# ML estimates for materials that may not exist

HoBe4Cu2Ge2 in P6/mmm by ML-r2SCAN → resistivity times mean free path 18 ×10⁻¹⁶ Ω m²
Sc3HfPd4 in R-3m by ML-r2SCAN → resistivity times mean free path 10 ×10⁻¹⁶ Ω m²
Mn3Zn2Co20Sb5 in C2/m by ML-r2SCAN → resistivity times mean free path 18 ×10⁻¹⁶ Ω m²
MgZrVTe4 in Imm2 by ML-r2SCAN → resistivity times mean free path 331 ×10⁻¹⁶ Ω m²
Ca8RhPd2 in C2/m by ML-r²SCAN+rVV10 → resistivity times mean free path 28 ×10⁻¹⁶ Ω m²
HfAlZn11 in C2/m by ML-r2SCAN → resistivity times mean free path 17 ×10⁻¹⁶ Ω m²
TiNbNi6 in P3121 by ML-r2SCAN → resistivity times mean free path 18 ×10⁻¹⁶ Ω m²
Hf2InNi7SnSbP in P4mm by ML-r2SCAN → resistivity times mean free path 16 ×10⁻¹⁶ Ω m²
La2Y9Mg6GeSb3Pt13 in P-4m2 by ML-r2SCAN → resistivity times mean free path 33 ×10⁻¹⁶ Ω m²
Ta15Ru in Pm-3m by ML-r2SCAN → resistivity times mean free path 6.0 ×10⁻¹⁶ Ω m²
Mg5ScGa6 in Immm by ML-r2SCAN → resistivity times mean free path 11 ×10⁻¹⁶ Ω m²
Y2Lu2Zr2Mn5Si8 in P3m1 by ML-r2SCAN → resistivity times mean free path 43 ×10⁻¹⁶ Ω m²
Lu3NbC8 in P3m1 by ML-r2SCAN → resistivity times mean free path 20 ×10⁻¹⁶ Ω m²
Ba2VAs3 in Cmcm by ML-r²SCAN+rVV10 → resistivity times mean free path 55 ×10⁻¹⁶ Ω m²
Ba2Ac2Cu2Ge5 in R3m by ML-r2SCAN → resistivity times mean free path 50 ×10⁻¹⁶ Ω m²
Mg2AsO in R-3m by ML-r2SCAN → resistivity times mean free path 22 ×10⁻¹⁶ Ω m²